| formula | symmetry | case | theory | remark | result |
|---|---|---|---|---|---|
| BBr$_{3}$ | P6$_{3}$/m | - | ML-r2SCAN+rVV10 | without LO-TO splitting | highest phonon wavenumber at q = 0 (without LO–TO splitting) 829 cm^-1 |
| BaAs3 | C2/m | (20-1) surface | ML-r2SCAN | - | surface formation energy 0.5 J/m^2 |
| amorphous In$_{0.52}$Sn$_{0.29}$Zn$_{0.1}$Ga$_{0.09}$O$_{1.595}$ | - | - | ML-r2SCAN+rVV10 | a learned potential made the glass | gravimetric density 6.6 g/cm3 |
| ordered Sr$_{0.5}$Ca$_{2.5}$Zn$_{2}$ | P4/mmm | - | ML-r2SCAN | - | ΔH$_{f}$ -0.2 eV atom⁻¹ |
| Ca | Im$\bar{3}$m | dilute solid solution of iron | ML-r2SCAN | - | dissolution energy from the elemental solute 1.3 eV |
| AcWN3 | Pna21 | - | ML-HSE06 | - | ΔH$_{f}$ -1.0 eV atom⁻¹ |
| Mg$_{2}$Fe$_{3}$Ti | I4 | - | ML-r2SCAN | - | B$_{0}$ 84 GPa |
| InSiS$_{3}$ | I4/mcm | - | ML-r2SCAN+rVV10 | - | electron band mass 0.5 mₑ |